Surrogate-model predictions

wurtzite ZnO [P63mc], interstitial H in the first coordination shell of Ta occupying one Zn site
functional: ML-predicted HSE06
fixed-charge binding energy (q = +4): -1.25 eV

wurtzite AlN, As_Al-Sn_Al pair
functional: ML-predicted HSE06
remark: shallow levels aren't counted
+1/-1 ionization level above the VBM: 4.21 eV